Estimates from a network trained on simulations for possibly hypothetical materials.

HfV4O6 in P-31m was studied in ML-r2SCAN meta-GGA, where its mean linear thermal expansion at 300 K equals 7.3 ppm/K.
Si/Ge0.28125Si0.71875, strained to GaAs (001) was studied in ML-HSE06 + spin-orbit coupling (remark: this method failed a lab check), where its electron barrier from the first layer into the second equals 0.22 eV.
glassy Ga0.86Zn0.14Ox was studied in ML-r²SCAN+rVV10 (remark: a learned potential made the glass), where its density equals 5.25 g/cm³.
monoclinic Tl5IrZrAuO5F6 in P21/m was studied in ML-PBEsol+U, where its electronic permittivity equals 5.62.